Within ML-DFT (r2SCAN), Ti4RuCu in P4/mmm is found to have an ε_2^inter(0.5 eV) of 53.